# Output of a DFT surrogate (not calculations)

[an ML model of the study of a defect (r2SCAN, against HSE06's band edges)] Zn2SnSiN4 [Pmn21], Cr on Sn's site (remark: further charges may be stable): E_f(defect) at EF = (EV + EC)/2 for the most favorable chemical potentials = 0.89 eV
[ML-r2SCAN with HSE06 band edges] ZnLa2O4 [C2/c], O vacancy, in the growth that favours it most (remark: further charges may be stable): energy of defect formation with the Fermi level at the gap centre = 0.56 eV
[ML-r2SCAN+rVV10 with HSE06 band edges] RbEr2CuS4 [Cmcm], Cu on Er's site, in the growth that favours it most (remark: further charges may be stable): energy of defect formation with the Fermi level at the gap centre = 0.75 eV
[an ML model of the study of a defect (r2SCAN, against HSE06's band edges)] In2AlP3 [I-4m2, #119], point defect La_Al (remark: further charges may be stable): E_f(defect) at EF = (EV + EC)/2 for the most favorable chemical potentials = 2.16 eV
[ML-r2SCAN with HSE06 band edges] Ca2LaNbO6 [Pc], Nd on La's site, in the growth that favours it most (remark: further charges may be stable): energy of defect formation with the Fermi level at the gap centre = 0.01 eV
[ML-r2SCAN with HSE06 band edges] orthorhombic dicalcium germanide, point defect Al_Ge, in the growth that favours it most (remark: further charges may be stable): energy of defect formation with the Fermi level at the gap centre = 0.35 eV
[an ML model of the study of a defect (r2SCAN, against HSE06's band edges, with one trapped carrier's self-interaction removed)] Sr2PtO4 [P-62m], interstitial H (remark: further charges may be stable): E_f(defect) at EF = (EV + EC)/2 for the most favorable chemical potentials = 1.14 eV
[ML-r2SCAN+rVV10 with HSE06 band edges] GaSeCl [Pnnm, #58], point defect Va_Cl, in the growth that favours it most (remark: further charges may be stable): energy of defect formation with the Fermi level at the gap centre = 1.08 eV
[ML-r2SCAN+rVV10 with HSE06 band edges] hafnium(IV) sulfide [P63/mmc, #194], point defect P_S, in the growth that favours it most (remark: further charges may be stable): energy of defect formation with the Fermi level at the gap centre = 1.73 eV
[ML-r2SCAN with HSE06 band edges] Li2MgSiO4 [P21/c], Si vacancy, in the growth that favours it most (remark: further charges may be stable): energy of defect formation with the Fermi level at the gap centre = 5.46 eV
[ML-r2SCAN with HSE06 band edges] yttrium(III) oxide [Pnma, #62], point defect N_O, in the growth that favours it most (remark: further charges may be stable): energy of defect formation with the Fermi level at the gap centre = 1.62 eV
[an ML model of the study of a defect (r2SCAN, against HSE06's band edges, with one trapped carrier's self-interaction removed)] C3H3CsN2O3S [P21/c, #14], point defect Sb_S (remark: further charges may be stable): E_f(defect) at EF = (EV + EC)/2 for the most favorable chemical potentials = 2.19 eV
[ML-r2SCAN+rVV10 with HSE06 band edges] InSbS3 [Pnma], Mg on In's site, in the growth that favours it most (remark: further charges may be stable): energy of defect formation with the Fermi level at the gap centre = 0.39 eV
[ML-r2SCAN with HSE06 band edges] Zn3BeS4 [I-42m], P on S's site, in the growth that favours it most (remark: further charges may be stable): energy of defect formation with the Fermi level at the gap centre = 0.58 eV
[ML-r2SCAN with HSE06 band edges] AgRhO2 [R-3m, #166], point defect Nb_Ag, in the growth that favours it most (remark: further charges may be stable): energy of defect formation with the Fermi level at the gap centre = 5.33 eV
[ML-r2SCAN+rVV10 with HSE06 band edges] stannite Ag2CdSnS4, point defect Sn_Cd, in the growth that favours it most (remark: further charges may be stable): energy of defect formation with the Fermi level at the gap centre = 0.88 eV
[ML-r2SCAN with HSE06 band edges] Ge7Si25 [P1, #1], point defect In_Ge, in the growth that favours it most (remark: further charges may be stable): energy of defect formation with the Fermi level at the gap centre = 1.03 eV
[ML-r2SCAN with HSE06 band edges] schafarzikite-type MgSb2O4, point defect Ni_Mg, in the growth that favours it most (remark: further charges may be stable): energy of defect formation with the Fermi level at the gap centre = 0.15 eV
[ML-r2SCAN with HSE06 band edges] CaLu2O4 [Pnma], Ca vacancy, in the growth that favours it most (remark: further charges may be stable): energy of defect formation with the Fermi level at the gap centre = -0.32 eV
[ML-r2SCAN+rVV10 with HSE06 band edges] AgAlTe2 [I-42d], Pt on Al's site, in the growth that favours it most (remark: further charges may be stable): energy of defect formation with the Fermi level at the gap centre = 1.92 eV
[ML-r2SCAN+rVV10 with HSE06 band edges] Zn2P2O6 [C2/m, #12], point defect H_i, in the growth that favours it most (remark: further charges may be stable): energy of defect formation with the Fermi level at the gap centre = 1.61 eV
[ML-r2SCAN+rVV10 with HSE06 band edges] Ba3AlSb3 [Cmce, #64], point defect Va_Sb, in the growth that favours it most (remark: further charges may be stable): energy of defect formation with the Fermi level at the gap centre = 1.25 eV
[an ML model of the study of a defect (r2SCAN+rVV10, against HSE06's band edges)] ordered CaSe0.25S0.75 [P2/c, #13], point defect H_i (remark: further charges may be stable): E_f(defect) at EF = (EV + EC)/2 for the most favorable chemical potentials = 1.95 eV
[ML-r2SCAN+rVV10 with HSE06 band edges] MgCd2S3 [Cc, #9], point defect S_Cd, in the growth that favours it most (remark: further charges may be stable): energy of defect formation with the Fermi level at the gap centre = 2.30 eV
[an ML model of the study of a defect (r2SCAN, against HSE06's band edges)] Ba2Si5N8 [Pmn21, #31], point defect F_i (remark: further charges may be stable): E_f(defect) at EF = (EV + EC)/2 for the most favorable chemical potentials = 3.08 eV
[an ML model of the study of a defect (r2SCAN, against HSE06's band edges)] Bi12PbO20 [Pnma, #62], point defect B_Pb (remark: further charges may be stable): E_f(defect) at EF = (EV + EC)/2 for the most favorable chemical potentials = 1.09 eV
[an ML model of the study of a defect (r2SCAN+rVV10, against HSE06's band edges)] BiPaTe4 [P2/m, #10], point defect H_i (remark: further charges may be stable): E_f(defect) at EF = (EV + EC)/2 for the most favorable chemical potentials = 1.50 eV
[ML-r2SCAN with HSE06 band edges] Ho5InS9 [P-1, #2], point defect Ho_In, in the growth that favours it most (remark: further charges may be stable): energy of defect formation with the Fermi level at the gap centre = 0.25 eV
[ML-r2SCAN+rVV10 with HSE06 band edges] chalcopyrite copper aluminium ditelluride, point defect Si_Al, in the growth that favours it most (remark: further charges may be stable): energy of defect formation with the Fermi level at the gap centre = 1.03 eV
[ML-r2SCAN with HSE06 band edges] Rb2SiO3 [P21/c], interstitial Si, in the growth that favours it most (remark: further charges may be stable): energy of defect formation with the Fermi level at the gap centre = 3.29 eV
[an ML model of the study of a defect (r2SCAN, against HSE06's band edges)] Sc3In7Ga6O24 [I4132, #214], point defect Na_i (remark: further charges may be stable): E_f(defect) at EF = (EV + EC)/2 for the most favorable chemical potentials = 0.96 eV
[ML-r2SCAN+rVV10 with HSE06 band edges] Cd2ZnTe2Se [Cmc21, #36], point defect Al_Cd, in the growth that favours it most (remark: further charges may be stable): energy of defect formation with the Fermi level at the gap centre = 0.01 eV